Estimated by a model fitted to DFT

When an interstitial H atom in the first coordination shell of Te at a site normally held by O in corundum (Al2O3) is calculated with ML-estimated HSE06 (remark: shallow levels aren't counted), the ε(+3/+2) − E_V is 1.35 eV.